A fitted model's guesses for real and hypothetical materials (not first-principles results).

* NbSi2(11−21) covered by CuZn(110): ML-r²SCAN+rVV10 (remark: this method failed a lab check) interfacial cleavage energy 2.82 J/m²